Ca7Al2GaSi9Ag2 [Imma, #74] was studied in ML-r²SCAN, where its interband contribution to ε_2 at 2 eV equals 15.
Within ML-r²SCAN, La3Ga6Si8Ni14 [P4/nmm, #129] is found to have an interband contribution to ε_2 at 2 eV of 17.